ML-r²SCAN+rVV10 gives a CaF₂(110)/MgWO₄(010) stack a potential step due to the interface dipole of -1.05 eV.

ML-r²SCAN+rVV10 predicts that a MgCl₂(0001)/KAs(001) stack has a potential step due to the interface dipole of 0.24 eV.

ML-r²SCAN+rVV10 predicts that P63mc CdS(0001)A on Cmcm Ta3N5(001) has a potential step due to the interface dipole of 0.33 eV.

ML-r²SCAN+rVV10 predicts that an InGaP₂(100) [zincblende (110)]/Sr₃SiO₅(101) stack has a potential step due to the interface dipole of 1.72 eV.